Learned estimates of DFT results for real and hypothetical materials:

| Crystal | Symmetry | System | Method | Remark | Formation energy (EF = Eg/2) [eV] |
|---|---|---|---|---|---|
| SrThF6 | R-3m | F vacancy, in the growth that favours it most | ML-r2SCAN with HSE06 band edges | further charges may be stable | -1.96 |